{"formula": "KTlCd7Mn12O24Te", "sg": "Pm", "xc": "ML-DFT-r2SCAN", "shear modulus G [GPa]": 33.4}
{"formula": "Ni2CuY", "sg": "I4/mmm", "xc": "ML-DFT-r2SCAN", "estimated band gap [eV]": 0.00}
{"formula": "Np2Ti4NbSnPt3", "sg": "Cm", "xc": "ML-DFT-r2SCAN", "shear modulus G [GPa]": 56}
{"formula": "Cu2CdSiTe4(110) [I-42m] with a TiSb2(101) [I4/mcm] overlayer", "xc": "ML-r²SCAN+rVV10 with HSE06 band edges", "remark": "this method failed a lab check", "n-type Schottky barrier height [eV]": 0.64}
{"formula": "Tl(0001)/Mg-terminated KMgF3(001) interface", "xc": "ML-r²SCAN+rVV10 with HSE06 band edges", "n-type Schottky barrier height [eV]": 4.08}
{"formula": "Lu2O3(110) [Ia-3] with a LaPt2(111) [Fd-3m] overlayer", "xc": "ML-r²SCAN+rVV10 with HSE06 band edges", "remark": "this method failed a lab check", "n-type Schottky barrier height [eV]": 1.53}
{"formula": "a-Ga18In16.4Si4.7O60.9", "xc": "ML-DFT-r2SCAN", "remark": "a learned potential made the glass", "low-frequency dielectric constant": 12.3}
{"formula": "B2O3", "sg": "Imm2", "xc": "ML-DFT-HSE06", "ε∞": 2.89}
{"formula": "BP(110) [F-43m]/HfSe2(0001) [P-3m1] stack", "xc": "ML-r²SCAN+rVV10 with HSE06 band edges", "valence band offset Ev(BP) − Ev(HfSe2) [eV]": -0.18}
{"formula": "monolayer HfS2 on ZrSiS", "xc": "ML-r²SCAN+rVV10 with HSE06 band edges", "remark": "this method failed a lab check", "n-type Schottky barrier height [eV]": 0.27}
{"formula": "Hf6Ga3Sn6SiTe2", "sg": "I-4m2", "xc": "ML-r²SCAN+rVV10", "bulk modulus [GPa]": 101}
{"formula": "Au(001)/Mg-terminated KMgF3(001) interface", "xc": "ML-r²SCAN+rVV10 with HSE06 band edges", "n-type Schottky barrier height [eV]": 5.30}
{"formula": "NbSeOF7", "sg": "Pnma", "case": "(011) slab, from the bulk band edges", "xc": "ML-DFT-HSE06", "IP [eV]": 10.57}
{"formula": "monolayer ZrS3 on a ZrTe2 electrode", "xc": "ML-r²SCAN+rVV10", "unrelaxed W_sep [J m-2]": 0.27}
{"formula": "amorphous N49Si43O8 at 2.909 g/cm³", "xc": "ML-r²SCAN+rVV10", "remark": "a learned potential made the glass", "energy of formation [eV atom⁻¹]": -1.25}
{"formula": "MoS2(0001) [R3m] with a V2AlC(10-10) [P6_3/mmc] overlayer", "xc": "ML-r²SCAN+rVV10 with HSE06 band edges", "remark": "this method failed a lab check", "n-type Schottky barrier height [eV]": 0.51}